Source of all values: a machine-learned model estimating the named method's output, not calculations or measurements. Some random noise has been added.

Within surrogate DFT-HSE06, the E$_b$ for neutral defects (> 0 is attractive) for a pair made of a substitutional Co impurity at the In site and a substitutional Ag impurity at the Ga site in CuAu-I ordered In$_{0.5}$Ga$_{0.5}$As (an ordered alloy) comes to 0.4 eV.
Within the surrogate DFT-HSE06 approximation, the pairing energy (energy released on pairing) for neutral defects for the S-Ti pair (S_i–Ti_i) in zinc blende indium monophosphide (F-43m) takes the value 1.0 eV.
Using surrogate DFT-HSE06, we find that the binding energy (positive if bound) for neutral defects for the complex formed by a substitutional vanadium dopant and a substitutional silicon dopant in diamond (carbon) is about -0.3 eV.
According to surrogate DFT-HSE06, the binding energy (positive if they attract) (between neutral defects) for the carbon–aluminum complex (C_In–Al_i) in indium(III) phosphide (InP) equals 2.9 eV.
Note on the antimony-hafnium pair (Sb_{O}–Hf_{i}) in rhombohedral LaAlO3 (R-3c): binding energy of the complex (energy cost of separating the pair) for neutral pair from neutral constituents with surrogate DFT-HSE06 is about 4.9 eV.
The surrogate DFT-HSE06 data give the binding energy E$_{b}$ for neutral defects (positive means attraction) for a vacancy of Be next to a vacancy of O in wurtzite BeO (P63mc) as about 6.14 eV.
At the surrogate DFT-HSE06 level, the E_bind (neutral pair from neutral constituents, positive if bound) for a pair made of interstitial Sc and a substitutional Te impurity at the O site in cassiterite (stannic oxide) is 0.29 eV.
In this work, the binding energy of the complex for neutral defects (positive means attraction) for hydrogen in an interstitial position complexed with a bismuth-on-aluminum substitution in θ-alumina (C2/m, no. 12) at the surrogate DFT-HSE06 level is about 1.4 eV.
The predicted association energy (energy released on pairing, with all species neutral) for one oxygen atom adsorbed on the sheet and one molybdenum atom adsorbed on the sheet in adjacent positions in the MoTe2 monolayer lattice, using surrogate DFT-HSE06, is about 1.2 eV.
As for Ti_i–Na_i in gallium mononitride, the association energy (energy released on pairing) for neutral defects with surrogate DFT-HSE06 comes out at 1.5 eV.
